Machine-learning estimates, not calculations

Within ML-r2SCAN+rVV10, Fm-3m Ir(111) on P63/mmc Mg(0001) is found to have an interface separation energy of 3.56 J m⁻².